Throughout this document, values are a machine-learned model's estimates of what the named functional would produce, not calculations or measurements. Some random noise has been added.

The value we adopt for the estimated r2SCAN segregation energy per dopant atom of the Ru interstitial at the interface of Lu5Si3 (relaxed from COD 7222809) on Si(001) (remark: an idealized interface) is -2.82 eV.
For the amorphous Al0.7Ca0.3O1.35/SiGe3(001) heterointerface hosting the Al-on-Si substitution (remark: an idealized interface; a learned potential made the glass), the interface segregation energy expected from estimated r2SCAN is about -0.8 eV.
The estimated r2SCAN result for the segregation energy (best interface site versus semiconductor bulk, negative values favour pile-up) of an extra Hf atom between lattice sites at the interface that Si(001) forms with BaSi (remark: an idealized interface) is about -1.5 eV.
Using estimated r2SCAN, we find that the interface segregation energy (lowest-energy interface site minus semiconductor bulk site) for the Zn-on-Si substitution at the interface of Si(001) with an overlayer of amorphous Zr0.9Y0.1O1.95 (remark: an idealized interface; a learned potential made the glass) is -0.25 eV.
Turning to an extra Na atom between lattice sites placed at the TaGe2 (CrSi2 type)-on-Si(110) interface (remark: an idealized interface), the estimated r2SCAN segregation energy (energy change on moving the dopant from inside the semiconductor to its most stable interface site) amounts to -1.5 eV.
The estimated r2SCAN value of the segregation energy (dopant energy at the best interface site minus that inside the semiconductor) for interstitial Zr at an interface site in the Cd (hcp)/SiGe(110) stack (remark: an idealized interface) is -2.0 eV.
For Zn at an interstitial site at the plane of contact between Sc5Si3 and SiGe(001) (remark: an idealized interface), we find the estimated r2SCAN segregation energy (negative when the best interface site is more stable than a site inside the semiconductor) to be -2.28 eV.
Going by estimated r2SCAN, the segregation energy (final minus initial energy as the dopant leaves the semiconductor interior for the best interface site) for an interstitial Ti atom at the boundary between Si(001) and a film of ScSb (relaxed from COD 1527139) (remark: an idealized interface) should be -1.7 eV.
The short answer is that the estimated r2SCAN segregation energy (dopant energy at the best interface site minus that inside the semiconductor) for Ru at an interstitial site at the buried interface of Y3Ge5-covered Si(111) (remark: an idealized interface) is -1.7 eV.
Based on estimated r2SCAN, the segregation energy (negative when the best interface site is more stable than a site inside the semiconductor) for an interface between amorphous Nb2O5 and Si(001) containing Zn substituting for Si (remark: an idealized interface; a learned potential made the glass) is estimated at -1.4 eV.
Our estimated r2SCAN estimate of the dopant segregation energy for B at an interstitial site at the Si(001) face beneath a layer of amorphous Al2Hf2O7 (remark: an idealized interface; a learned potential made the glass) is -1.1 eV.
Checked the estimated r2SCAN segregation energy (dopant energy at the best interface site minus that inside the semiconductor) for the ZrCr2/Si(001) heterointerface hosting substitutional N on the Si site (remark: an idealized interface) and got about -2.93 eV.
Q: What is the estimated r2SCAN segregation energy (dopant energy at the best interface site minus that inside the semiconductor) for substitutional C on the Ge site placed at the Ca-on-Ge(001) interface (remark: an idealized interface)? A: -0.74 eV.
Within estimated r2SCAN, the segregation energy (best interface site versus semiconductor bulk, negative values favour pile-up) for one Li atom in an interstitial position placed at the Sc-on-SiGe(110) interface (remark: an idealized interface) comes to -0.90 eV.
For the amorphous HfO2/Si(001) interface with an extra S atom between lattice sites (remark: an idealized interface; a learned potential made the glass), estimated r2SCAN gives the segregation energy (minimum dopant energy over interface sites minus its energy within the semiconductor) as about -1.5 eV.
If you need the segregation energy (final minus initial energy as the dopant leaves the semiconductor interior for the best interface site) for an extra Zr atom between lattice sites located at the Ge(001)/RhGe boundary (remark: an idealized interface), estimated r2SCAN gives -3.3 eV.
